ML estimates for possibly hypothetical materials (not simulated directly).

formula; symmetry; functional; mean electron mass [electron masses]
triclinic C₁₂H₁₁ClN₄O; P1̄; ML-r2SCAN+rVV10; 6.9
NaNp2Br5Cl4; P-1; ML-r2SCAN+rVV10; 20.6
SiAs4Se8; P-1; ML-r2SCAN+rVV10; 0.58
monoclinic BaCuCoF₆; C2; ML-r2SCAN+U; 27.6
monoclinic C₁₃H₁₆BNO₂; C2/c; ML-r2SCAN+rVV10; 5.5
orthorhombic C₂H₂F₃NO; P2₁2₁2₁; ML-r2SCAN+rVV10; 7.9
orthorhombic Al₂V₃Cr₉GeS₂₄; Imm2; ML-r2SCAN meta-GGA; 2.8
rhombohedral BaB₂RuO₆; R3̄; ML-r2SCAN meta-GGA; 5.2
rhombohedral MgSb₂S₄; R3̄m; ML-r2SCAN+rVV10; 0.35
monoclinic Cs₂Co₂PdO₆; C2/m; ML-r2SCAN+U; 2.63
Rb2NaNbSe3S; C2/m; ML-r2SCAN+rVV10; 1.61
rhombohedral LaBi₃Sn₃Se₃S₉; R3c; ML-r2SCAN+rVV10; 0.53
NiGe8Bi8Se20S4; Pnma; ML-r2SCAN+rVV10; 0.58
tetragonal Rb₂CuBr₄; I4̄2m; ML-r2SCAN+rVV10; 6.5
Na4Zn2SnGeBr12; Cmcm; ML-r2SCAN+rVV10; 0.85
monoclinic C₁₀H₁₀FN₂O₂V; C2/c; ML-r2SCAN+rVV10; 10.7
monoclinic LaAcBe₂O₅; Cc; ML-HSE06 with spin-orbit coupling where it matters, over all directions; 1.34
FrLuS4; P4/nbm; ML-r2SCAN+rVV10; 0.58
monoclinic CsAlTeS; Cc; ML-r2SCAN+rVV10; 0.49
monoclinic Ti₂Tl₆Ge₂S₂₅; C2/c; ML-r2SCAN+rVV10; 3.2
NaTi2Bi9Sb2I2O22; P-1; ML-r2SCAN meta-GGA; 0.85
monoclinic ordered Sr₀.₇₅Ca₀.₂₅SiO₃; C2; ML-r2SCAN meta-GGA; 0.48
triclinic CePuTl₄InAsBr₁₂; P1̄; ML-r2SCAN+U+rVV10; 21.4
BiSe2; Cmmm; ML-r2SCAN+rVV10; 0.228